Estimated by a model fitted to DFT

Q: What does ML-r²SCAN+rVV10 give for cubic Pb(111)/cubic Fe(110)?
A: The W_sep is 2.5 J m⁻².

Task: estimate the ML-r²SCAN+rVV10 result for hexagonal MoSe2(0001)/trigonal Ba3MgNb2O9(01-11).
Answer: W_sep 0.5 J m⁻²

Q: What does ML-r²SCAN+rVV10 give for tetragonal ZrSiS(001)/cubic Ge(111) (remark: this method failed a lab check: work of separation)?
A: The W_sep is 0.8 J m⁻².

Q: What does ML-r²SCAN+rVV10 give for cubic MgCu2(111)/trigonal CaMg2Bi2(0001) (remark: this method failed a lab check: work of separation)?
A: The W_sep is 2 J m⁻².

Task: estimate the ML-r²SCAN+rVV10 result for hexagonal Co(0001)/cubic Mo(110).
Answer: W_sep 5.1 J m⁻²

Q: What does ML-r²SCAN+rVV10 give for Al(111) in contact with TaN-ended tungsten carbide-structured TaN(10−11) (remark: this method has passed no lab check, and failed one on pairs that react)?
A: The W_sep is 2.9 J m⁻².

Task: estimate the ML-r²SCAN+rVV10 result for orthorhombic CdP2(110)/tetragonal CuGaS2(110).
Answer: W_sep 0.7 J m⁻²

Task: estimate the ML-r²SCAN+rVV10 result for Fm-3m ThSe(100) on Pm-3m ThRh3(100).
Answer: W_sep 4.2 J m⁻²

Task: estimate the ML-r²SCAN+rVV10 result for cubic LiGa(100)/tetragonal Pt2Si(100).
Answer: W_sep 2.6 J m⁻²

Q: What does ML-r²SCAN+rVV10 give for orthorhombic PdGe(101)/hexagonal Tc(0001)?
A: The W_sep is 3.5 J m⁻².

Task: estimate the ML-r²SCAN+rVV10 result for P6/mmm ZrB2(0001) on R-3m NaScO2(10-11) (remark: this method failed a lab check: work of separation).
Answer: W_sep 1.7 J m⁻²

Task: estimate the ML-r²SCAN+rVV10 result for cubic YMg(100)/cubic NbC(100).
Answer: W_sep 2.3 J m⁻²

Task: estimate the ML-r²SCAN+rVV10 result for cubic Au(100)/tetragonal RuO2(110).
Answer: W_sep 1.2 J m⁻²

Task: estimate the ML-r²SCAN+rVV10 result for orthorhombic ZrGe(010)/cubic TbZn(100).
Answer: W_sep 2.8 J m⁻²

Q: What does ML-r²SCAN+rVV10 give for cubic TaC(100)/hexagonal Mo2GaC(0001)?
A: The W_sep is 3.9 J m⁻².

Q: What does ML-r²SCAN+rVV10 give for rhombohedral MoB2(10-11)/hexagonal Ti3Al(10-10)?
A: The W_sep is 5.5 J m⁻².

Task: estimate the ML-r²SCAN+rVV10 result for hexagonal Sr(10-10)/rhombohedral PtCoO2(0001).
Answer: W_sep 4.6 J m⁻²

Q: What does ML-r²SCAN+rVV10 give for orthorhombic Li3PO4(101)/tetragonal ZnSnAs2(100)?
A: The W_sep is 0.7 J m⁻².

Q: What does ML-r²SCAN+rVV10 give for cubic K(100)/orthorhombic GdAlO3(001) (remark: this method failed a lab check: work of separation)?
A: The W_sep is 0.6 J m⁻².

Q: What does ML-r²SCAN+rVV10 give for cubic Ni(111)/tetragonal Ta2Ni(101)?
A: The W_sep is 4.8 J m⁻².

Q: What does ML-r²SCAN+rVV10 give for monoclinic MnPS3(001)/tetragonal MgGeP2(100)?
A: The W_sep is 0.2 J m⁻².

Q: What does ML-r²SCAN+rVV10 give for Pm-3m NbIr3(100) on Fm-3m CaF2(111) (remark: this method failed a lab check: work of separation)?
A: The W_sep is 0.8 J m⁻².

Q: What does ML-r²SCAN+rVV10 give for cubic SrPd2(111)/cubic TmIn3(111)?
A: The W_sep is 1.9 J m⁻².

Q: What does ML-r²SCAN+rVV10 give for Fd-3m Ge(100) on I4/mmm Sr2ZnN2(110)?
A: The W_sep is 1.3 J m⁻².

Q: What does ML-r²SCAN+rVV10 give for hexagonal Mg(10-10)/cubic HfMo2(100)?
A: The W_sep is 2.8 J m⁻².

Q: What does ML-r²SCAN+rVV10 give for Pm-3m ZrRu(111) on P63/mmc Ti3SiC2(0001)?
A: The W_sep is 4.8 J m⁻².

Q: What does ML-r²SCAN+rVV10 give for orthorhombic Fe3Al2Si4(001)/cubic Pb(110)?
A: The W_sep is 1.7 J m⁻².

Q: What does ML-r²SCAN+rVV10 give for Im-3m Nb(100) on I4/mcm V5Si3(110)?
A: The W_sep is 4.6 J m⁻².

Task: estimate the ML-r²SCAN+rVV10 result for R-3m B13C2(0001) on P4/mmm Sr2Nb5O9(001).
Answer: W_sep 1.6 J m⁻²

Q: What does ML-r²SCAN+rVV10 give for Fm-3m Pd(110) on Pnma ZrGe(001)?
A: The W_sep is 3.7 J m⁻².

Task: estimate the ML-r²SCAN+rVV10 result for cubic BaZrO3(100)/cubic MgSe(100).
Answer: W_sep 0.8 J m⁻²

Task: estimate the ML-r²SCAN+rVV10 result for hexagonal CdS(11-20)/cubic BeTe(110).
Answer: W_sep 0.4 J m⁻²